ML-r2SCAN predicts that Nb4CdGe2S7 [Cc] has an electronic permittivity of 16.